Crystal & Symmetry & Theory & Result \\
\hline
Li4Al3Si3O12F & P-43n & ML-r²SCAN & estimated derivative of the smallest direct gap with respect to ln V -4.62 eV \\
La8Ag2Au & C2/m & ML-r²SCAN & CIELAB lightness L* 85.8 \\